Estimates, from a fitted model

Columns: ML-estimated Debye temperature [K]; ML-estimated incompressibility [GPa]; ML-estimated tensile modulus [GPa]; ML-estimated mean atomic volume [Å³]
Nb₀.₂₄V₀.₇₆ | 329 170 110 14.89
LaPdIr₂ | 200 160 140 18.49
Co₆Cr₆C | 513 230 280 10.92
PtSbS₀.₉₅Se₀.₀₅ | 250 110 100 19.95
TaZnNi | 335 190 220 14.03
Ca7Zr3 | 235 28 34 35.3
Bi₀.₁₅PdPb₁.₈₅ | 158 75 61 23.4
Y0.4Dy0.6 | 190 41 58 32.1
SrY₂NiO₅ | 420 140 180 13.00
Zr₀.₃Hf₀.₇O₂ | 499 190 260 11.57
La₃Ni₁.₈₄Cu₀.₀₅Sn₇ | 249 75 90 24.8
LaSr₀.₅₉Ba₀.₄₁NiO₄ | 373 120 150 13.52
Li0.3Ta0.99P0.01S2 | 259 75 100 18.40
BaNi₅P₃ (Cmcm, no. 63) | 375 120 160 14.46
Na₄Zr₃S₉.₈Se₄.₂ | 251 34 45 22.5
Co₃Bi₁₄ | 118 42 40 27.9